Neural-network predictions for known or invented materials (not first-principles results):

Au₂CuPd (P4/mmm) by ML-DFT (r2SCAN) -> interband ε2 at 2 eV 14.3
Ba2SrCaMg4Se8 (P21) by ML-r2SCAN+rVV10 shifted to the HSE06 gap -> birefringence at 589 nm 0.0236